Crystal	Space group	System	Theory	Result
SrAl$_{6}$GeSb$_{2}$Te$_{2}$Se$_{3}$	P2$_{1}$, monoclinic	temperature: 300	ML-r²SCAN	isotopically pure average lattice thermal conductivity at 300 K (r2SCAN, BTE) 3.5 W m-1 K-1
CsSiTe$_{2}$	I$\bar{4}$2m, tetragonal	at 300 K	ML-r²SCAN	lattice thermal conductivity κ$_{l}$ in the absence of isotopic disorder 0.34 W m-1 K-1